A fitted model's guesses.

According to ML-r²SCAN+rVV10, triclinic Zn2Hg4Se2SO3 (P-1) has an energy of zero-point lattice vibrations of 36 meV per atom.
According to ML-DFT-r2SCAN, tetragonal TaAlGa (P4/mmm) has an electronic density of states N(EF) with SO coupling of 0.36 per eV per atom.
According to ML-r²SCAN+U, tetragonal Fr3CeH8 (I-42m) has a crystal density of 5.1 g/cm³.
At the ML-r²SCAN+rVV10 level, rhombohedral BaIn4P4S (R3m) (evaluated at temperature T = 300 K) shows a lattice thermal conductivity at a grain size of 100 nm of 5 W/m·K.
According to ML-r²SCAN with spin–orbit coupling, rhombohedral FrIn(CO3)2 (R-3) has a linear spin-splitting coefficient of the conduction band of 0.000 eV Å.
At the ML-r²SCAN+rVV10 level, tetragonal CaCdTe2 (I-42d) shows an estimated dE_g^dir/d ln V of -1.6 eV.
According to ML-DFT-r2SCAN, hexagonal CeZnIn (P63/mmc) has a maximum sphere-projected spin moment of 1.1 μ_B.
According to ML-DFT-r2SCAN, tetragonal Zr2U3GaN3 (P4/nmm) (remark: probably metallic, and in good metals electrons carry most of the heat) has a minimum lattice contribution to the thermal conductivity of 0.9 W/m·K.